Al3Mg/a-Al2O3 interface by ML-r²SCAN (remark: a learned potential made the glass; this method failed a lab check) -> effective work function (EWF) 3.50 eV
crystalline Hf3TaC4/a-HfO2 interface by ML-r²SCAN (remark: a learned potential made the glass; this method failed a lab check) -> effective work function (EWF) 4.08 eV
largely disordered Ru3Cr/a-Al2O3 interface by ML-r²SCAN (remark: a learned potential made the glass; this method failed a lab check) -> effective work function (EWF) 4.56 eV
Cu3Mg/a-ZrO2 interface by ML-r²SCAN (remark: a learned potential made the glass; this method failed a lab check) -> effective work function (EWF) 3.72 eV
crystalline HfV/a-Al2O3 interface, with 4.5 O/nm² at the interface by ML-r²SCAN (remark: a learned potential made the glass; this method failed a lab check) -> effective work function (EWF) 3.44 eV
Cd3Sn on amorphous ZrO2 by ML-r²SCAN (remark: a learned potential made the glass; this method failed a lab check) -> effective work function (EWF) 4.02 eV
Cr3Ru on amorphous Al2O3 by ML-r²SCAN (remark: a learned potential made the glass; this method failed a lab check) -> effective work function (EWF) 4.17 eV
AgTi/a-SiO2 interface by ML-r²SCAN (remark: a learned potential made the glass; this method failed a lab check) -> effective work function (EWF) 3.86 eV